Surrogate-model predictions

zinc-blende InP, +2 state of W atom at an interstitial site | surrogate r2SCAN | migration energy 1.3 eV